These calculated values have been blurred a little, so none is exact

When the (Al_Hf–La_Hf) defect complex in o-HfO2 (#29) is calculated with approximate HSE06, the association energy (Fermi level at the conduction band minimum, positive if bound) is 0.05 eV. We ran approximate HSE06 on the (N_O–Sc_Hf) defect complex in monoclinic ordered Hf0.5Zr0.5O2 (#7) (an ordered alloy) and found that its association energy (N_O⁺¹ + Sc_Hf⁻¹ ⇌ (N_O–Sc_Hf)⁰, positive if bound) is 0.53 eV.